{"compound": "rhombohedral KErTe2 (10-11) deposited on cubic Cu2O (110)", "method": "ML-r2SCAN+rVV10 with HSE06 band edges", "remark": "4f levels left out", "valence offset (film less substrate) [eV]": 0.0}
{"compound": "monoclinic CsPO3NH3", "space_group": "C2/c, #15", "system": "(001) surface plane", "method": "ML-r2SCAN", "surface energy [J/m²]": 0.2}
{"compound": "tetragonal Pd6MoMg", "space_group": "P4/mmm, #123", "method": "ML-r2SCAN", "formation energy [eV per atom]": -0.3}
{"compound": "monoclinic ordered AgGa0.875Al0.125O2", "space_group": "C2/m, #12", "method": "ML-r2SCAN", "bulk modulus [GPa]": 157}
{"compound": "rhombohedral IrUCsS3", "space_group": "R3m, #160", "method": "ML-r2SCAN", "phonon-limited resistivity at 300 K [μΩ cm]": 119}
{"compound": "monoclinic Cu9Gd6K12C3Cl35", "space_group": "Pm, #6", "method": "ML-r2SCAN+rVV10", "predicted band gap [eV]": 1.5}
{"compound": "a-Ca–Hf–Nb–O (26 at.% Ca, 11.2 at.% Hf, 4.1 at.% Nb and 58.7 at.% O)", "method": "ML-r2SCAN+rVV10", "remark": "a learned potential made the glass", "formation energy [eV/atom]": -3.3}
{"compound": "Cu(111) on Y2O3(110) (bixbyite structure)", "method": "ML-r2SCAN+rVV10 with HSE06 band edges", "electron barrier [eV]": 2.5}
{"compound": "LaAl0.75Sc0.25O3/LaGaO3 heterostructure, (001) orientation, at the in-plane lattice constant of LaAl0.75Sc0.25O3", "method": "an ML model of a dielectric-dependent hybrid + spin-orbit coupling", "remark": "this method failed a lab check", "hole barrier from the first layer into the second [eV]": 0.1}
{"compound": "tetragonal HfO2 (100) deposited on trigonal Hf2N2S (0001)", "method": "ML-r2SCAN+rVV10 with HSE06 band edges", "valence offset (film less substrate) [eV]": -2.5}
{"compound": "trigonal PtS2 (0001)/hexagonal Sm (10-10) interface", "method": "ML-r2SCAN+rVV10", "remark": "this method failed a lab check", "work of separation [J/m²]": 2.9}
{"compound": "Sr2LaGe3O9", "space_group": "P-3m1", "system": "(10-11) surface", "method": "ML-r2SCAN", "adsorption energy of F by r2SCAN [eV]": -1.3}